- film of RuSc on HfO2: ML-r2SCAN (remark: a learned potential made the glass) work of separation W_sep without relaxation 3.76 J/m2
- film of TlNb on Al2O3: ML-r2SCAN (remark: a learned potential made the glass) work of separation W_sep without relaxation 0.40 J/m2
- film of crystalline Be3Ti on HfO2, with 4.5 interfacial O atoms per nm²: ML-r2SCAN (remark: a learned potential made the glass) work of separation W_sep without relaxation 3.44 J/m2
- SbBi3 on amorphous HfO2: ML-r2SCAN (remark: a learned potential made the glass) work of separation W_sep without relaxation 0.26 J/m2
- film of Tl3La on SiO2: ML-r2SCAN (remark: a learned potential made the glass) work of separation W_sep without relaxation 0.77 J/m2
- largely disordered Lu3W on amorphous HfO2 with 2 O/nm² between them: ML-r2SCAN (remark: a learned potential made the glass) work of separation W_sep without relaxation 4.50 J/m2
- crystalline Zr3WN4 on amorphous ZrO2 with 7 O/nm² between them: ML-r2SCAN (remark: a learned potential made the glass) work of separation W_sep without relaxation 4.87 J/m2
- crystalline BaScN2 on amorphous Al2O3 with 2 O/nm² between them: ML-r2SCAN (remark: a learned potential made the glass) work of separation W_sep without relaxation 2.81 J/m2